Crystal & Space group & Method & Electronic dielectric permittivity ε_el (r2SCAN meta-GGA) \\
\hline
SrF2 & P-421m & ML-r2SCAN & 2.20 \\